ML estimates for possibly hypothetical materials

Crystal & Space group & System & Functional & Remark & Result \\
\hline
TiSi in contact with HfO$_2$ & - & - & ML-DFT (r2SCAN) & a learned potential made the glass & unrelaxed work of separation 2.34 J/m² \\
(10$\bar{1}$2) holmium oxysulfide surface & P6$_3$/mmc & - & ML-r2SCAN+rVV10 & 4f levels left out & ionization potential 4.55 eV \\
Ga$_2$GeRaSe$_6$ & Cc & - & ML-r2SCAN+rVV10 & - & mean lattice thermal conductivity with one isotope of each element at 300 K by the Boltzmann equation in r2SCAN 0.55 W/(m K) \\
Ge$_3$Sc$_2$Sr & P$\bar{3}$m1 & neutral vacant Ge site ($\mathrm{Va_{Ge}}$), Ge-rich conditions & ML-DFT (r2SCAN) & - & formation energy 0.78 eV \\
(1 0 1) CuGeNb surface & Pnma & - & ML-DFT (r2SCAN) & - & work function 4.58 eV \\
(1 $\bar{1}$ 1) Hg$_2$P$_2$O$_7$·2H$_2$O surface & P$\bar{1}$ & from the bulk band edges & ML-hybrid DFT (HSE06) & - & ionization potential 8.14 eV \\
Ag$_2$GeS$_{20}$SbV$_{14}$ & Pmn2$_1$ & - & ML-hybrid DFT (HSE06) & - & estimated band gap 0.61 eV \\
K2AgAuH6 & I4/mmm & temperature: 300 & ML-DFT (r2SCAN) & - & mean lattice thermal conductivity with one isotope of each element at 300 K by the Boltzmann equation in r2SCAN 1.73 W/(m K) \\
ClF$_7$Sr$_4$ & P31m & temperature: 300 K & ML-DFT (r2SCAN) & - & isotopically pure lattice thermal conductivity 2.09 W/(m K) \\
Cs$_2$Li$_2$P$_2$Se$_6$ & C2/m & temperature: 300 K & ML-DFT (r2SCAN) & - & isotopically pure lattice thermal conductivity 0.56 W/(m K) \\
K solute in hcp Co at 500 K & - & - & ML-DFT (r2SCAN) & - & free energy of segregation to grain boundaries -1.76 eV \\
In$_{0.125}$Al$_{0.25}$Ga$_{0.625}$As/In$_x$Al$_{1-x}$As (x = 0.25) heterojunction on InP$_{0.75}$Sb$_{0.25}$(110) & - & - & ML-HSE06+SOC & this method failed a lab check & hole barrier from the first layer into the second 0.28 eV \\
Y2AgAuC & P4/mmm & - & ML-DFT (r2SCAN) & - & formation energy -0.50 eV per atom \\
Be$_3$GaIn$_3$La$_4$S$_{12}$Zn & P$\bar{1}$ & - & ML-hybrid DFT (HSE06) & - & estimated band gap 1.78 eV \\
GaAs0.8125Sb0.1875/Zn0.9375Mg0.0625Se on In0.625Al0.375P(110) & - & - & ML-HSE06+SOC & this method failed a lab check & electron barrier from the first layer into the second 0.09 eV \\
Ge$_3$La$_8$PTe$_4$ & R$\bar{3}$m & - & ML-r2SCAN+rVV10 & - & estimated band gap 0.00 eV \\